Surrogate-model predictions

Q: What does estimated HSE06 give for the complex formed by a Ta-for-Hf substitution and a Fe-for-Hf substitution in baddeleyite-type hafnium(IV) oxide (remark: shallow levels aren't counted)?
A: The E(0/-1) - E_VBM is 3.08 eV.